{"formula": "Ag₃IrTh₄", "sg": "P4/mmm", "xc": "ML-r²SCAN", "ε″ (interband, 5 eV)": 8.08}
{"formula": "MnNi6Sn", "sg": "P4/mmm", "xc": "ML-r²SCAN", "ε″ (interband, 5 eV)": 6.88}